Properties predicted by machine learning for real and hypothetical materials (not calculations):

Compound; Space group; Theory; Remark; Predicted band gap [eV]
Cu3HfO5; P21; ML-G0W0 with spin-orbit coupling; -; 1.9
C14H20CoCuN4O12; P-1; ML-DFT-HSE06; -; 3.3
GaGeH3CO3; P-1; ML-DFT-HSE06; -; 5.4
InBiSiO5; P21/c; ML-DFT-HSE06; -; 4.8
Al7MgLiP8; F-43m; ML-DFT-HSE06; -; 2.3
Sc3NO6; P1; ML-GW (G0W0@HSE06); -; 5.0
HfZr3Si4; P-3m1; ML-DFT-HSE06; -; 0.0
Ca3GeO5; P63mc; ML-DFT-HSE06; -; 3.5
Ir2Ni3Mg5O13; I4/mmm; ML-DFT-HSE06; -; 0.5
LuCaBaSi2O2N2F5; I-4; ML-DFT-HSE06; -; 5.4
ZnHg2Te3; Cc; ML-DFT-HSE06; -; 0.6
CdZnPSO2; P-1; ML-G0W0 with spin-orbit coupling; -; 2.9
C5H12N2O3; P2/c; ML-DFT-HSE06; -; 6.7
CuSbTaO6; P42nm; ML-DFT-HSE06; -; 3.3
C5H11Cl2N3; P21; ML-DFT-HSE06; -; 5.8
V2NbHoO8; P-3m1; ML-DFT-HSE06; 4f levels left out; 1.0
TlYF6; Fm-3m; ML-PBE0; -; 7.1
HgSrO2; P3121; ML-GW (G0W0@r2SCAN); -; 4.0
PrFrBr4; Pnma; ML-DFT-HSE06; 4f levels left out; 4.7
Na2B14P2O4N15H3; P-1; ML-DFT-HSE06; -; 5.7
MoCa3O6; P21/c; ML-DD-RSH-CAM with spin-orbit coupling; -; 5.1
H12C20N10O9; I41/a; ML-DFT-HSE06; -; 3.9
K3SbS3; R3m; ML-DFT-HSE06; -; 3.4
Sn2TeSe; R-3m; ML-DFT-HSE06; -; 0.1